| Compound | Space group | Case | Functional | Result |
|---|---|---|---|---|
| Zr2Nb3B6 | #38 | (001) surface | an ML model of the study of adsorption in HSE06 (starting from r2SCAN's structures) | O adsorption energy (HSE06) -2.45 eV |
| Pd6O | #166 | (10-11) surface | ML-RPBE | N adsorption energy (RPBE) 0.40 eV |
| Ru5Si2B | #140 | (001) surface | ML-r²SCAN | meta-GGA (r2SCAN) adsorption energy for *N -0.77 eV |
| LiCu2NbS4 | #43 | (010) surface | ML-r²SCAN | *H2O adsorption energy ΔE from r2SCAN -0.94 eV |
| Mg3Ir3Si8 | #216 | (110) surface | ML-RPBE | O adsorption energy (RPBE) -1.46 eV |
| Ti4B3C2 | #63 | (010) surface | ML-r²SCAN | meta-GGA (r2SCAN) adsorption energy for *H -0.72 eV |
| Sb(N3)3 | #2 | (100) surface | ML-RPBE | N adsorption energy (RPBE) 2.38 eV |
| B3AsSe2 | #81 | (101) surface | an ML model of the study of adsorption in HSE06 (starting from r2SCAN+rVV10's structures) | O adsorption energy (HSE06) -0.36 eV |